compound & space group & case & functional & remark & result \\
\hline
KF(100) (Fm-3m) on an Y2MoO6(010) (C2/c) substrate, coincidence cell 3 & - & - & ML-r²SCAN+rVV10 & this method failed a lab check & work of separation 0.69 J/m² \\
SiBHfOx glass (Si:B:Hf = 75:13:12) & - & - & ML-r²SCAN with HSE06's shift & a learned potential made the glass; this method failed a lab check & estimated Tauc gap 6.67 eV \\
Hg0.375Cd0.625Se0.5625Te0.4375/HgCdTe (Hg content 37.5%), pseudomorphic on CdTe(001) & - & - & ML-HSE06+SOC & this method failed a lab check & electron barrier from the first layer into the second 0.36 eV \\
scandium(III) nitride (ScN) & P-6m2 & (10-10)-oriented surface & an ML model of the study of adsorption in HSE06+D4 (starting from r²SCAN's structures) & - & adsorption energy of CH3 by HSE06+D4 0.51 eV \\
Sr3CuZn3(20-1) slab & C2/m & - & ML-r2SCAN & - & adsorption energy of H by r2SCAN -0.50 eV \\
Fe5Co3 & P4/mmm & - & ML-PBEsol & - & resistivity at 300 K 3.14 μΩ cm \\
Y2Te4O11 & C2/c & - & ML-r2SCAN & - & electronic permittivity 4.38 \\
Fr4Mg3CdF12 & R-3m & - & ML-HSE06 & - & estimated band gap 7.35 eV \\
ZnSnSi4O10 & P6_3/mcm & - & ML-r2SCAN & - & energy of formation -2.58 eV per atom \\
I4/mmm Ba2ZrO4(001) on F-43m ZnTe(110) & - & - & ML-r²SCAN+rVV10 & this method failed a lab check & work of separation 0.44 J/m² \\
In0.0625Al0.9375As0.625Sb0.375/In0.4375Al0.4375Ga0.125As0.8125Sb0.1875, pseudomorphic on InP(110) & - & - & ML-HSE06+SOC & this method failed a lab check & hole barrier from the first layer into the second -0.09 eV \\
ZnO(0001) with a TiRh3 overlayer & - & - & ML-r2SCAN & - & interface energy -0.48 J/m² \\
amorphous Si35Ga25Te40 & - & - & ML-r²SCAN with HSE06's shift & a learned potential made the glass; this method failed a lab check & estimated Tauc gap 0.92 eV \\
HfTiTe(001) slab & P4/nmm & - & ML-LDA & - & work function 4.21 eV \\
Cs2TcF6 & P-3m1 & T = 300 K & ML-r2SCAN & - & isotopically pure lattice thermal conductivity 0.94 W/(m K) \\
Ga–Ge–Te–Se glass (2 at.% Ga, 11 at.% Ge, 11 at.% Te and 76 at.% Se) & - & - & ML-r²SCAN+D3 & a learned potential made the glass & formation energy -0.03 eV/atom \\